Rough figures, taken from calculations and perturbed at random

AlN, H interstitial next to a H interstitial
functional: approximate HSE06 hybrid DFT
transition level above valence band (+2/0): 2.55 eV

2H-MoS2 in P63/mmc, hexagonal, F replacing S next to a Mo vacancy
functional: approximate HSE06 hybrid DFT
binding energy (positive if they attract) (F_S(+1) + v_Mo(-1) → F_S–v_Mo(0)): 2.76 eV

h-BN, Al replacing B next to a B vacancy
functional: approximate HSE06 hybrid DFT
remark: Al_B–v_B(0) has rearranged away from the named sites; v_B can rearrange into a lower defect
binding energy (positive if they attract) (between neutral defects): 3.24 eV

wurtzite ZnO in P63mc, Na on Zn's site next to interstitial H
functional: approximate HSE06 hybrid DFT
remark: a level of Na_Zn may be missing
binding energy (positive if they attract) (between neutral defects): 4 eV

alpha-Al2O3 in R-3c, Ge on Al's site next to interstitial H
functional: approximate HSE06 hybrid DFT
binding energy (positive if they attract) (Ge_Al(+1) + H_i(+1) → Ge_Al–H_i(+2)): -0.41 eV

4H-SiC, B replacing Si next to an O interstitial
functional: approximate HSE06 hybrid DFT
remark: B_Si–O_i can rearrange into a lower defect
binding energy (positive if they attract) (Fermi level at the conduction band's bottom): -0.8 eV

monoclinic HfO2 in P21/c, F on O's site next to interstitial H
functional: approximate HSE06 hybrid DFT
binding energy (positive if they attract) (F_O(+1) + H_i(+1) → F_O–H_i(+2)): 0.05 eV

argutite (GeO2), germanium–oxygen divacancy
functional: approximate HSE06 hybrid DFT
remark: v_Ge–v_O can rearrange into a lower defect; v_Ge can rearrange into a lower defect
binding energy (positive if they attract) (v_Ge(-3) + v_O(+2) → v_Ge–v_O(-1)): 4.68 eV